# ML estimates for possibly hypothetical materials

## trigonal Pm<sub>2</sub>C (space group #164), (01-11) surface
ML-r2SCAN meta-GGA results
γ<sub>surf</sub>: 0.80 J/m2

## In0.75Ga0.25As0.8125Sb0.1875/Al0.875Ga0.125As0.9375Sb0.0625 on InP(001)
ML-HSE06+SOC results
remark: this method failed a lab check
conduction-band offset (Al<sub>0.875</sub>Ga<sub>0.125</sub>As<sub>0.9375</sub>Sb<sub>0.0625</sub> minus In<sub>0.75</sub>Ga<sub>0.25</sub>As<sub>0.8125</sub>Sb<sub>0.1875</sub>): 0.75 eV